Q: What does ML-HSE06 hybrid DFT give for orthorhombic InGaSn₂S₅ [Cmc2₁, orthorhombic]?
A: The estimated Eg is 1.71 eV.

Q: What does ML-r2SCAN meta-GGA give for SbNi2O6 [P-31m]?
A: The E_f is -1.14 eV per atom.

Task: estimate the ML-r2SCAN meta-GGA result for an isolated Rh solute atom in cubic Au [Fm3̄m, cubic].
Answer: E_sol relative to the pure solute element 0.53 eV

Task: estimate the ML-r2SCAN+rVV10 with HSE06 band edges result for Ba(110) on BeAl2O4(101) (olivine structure).
Answer: φBn 3.29 eV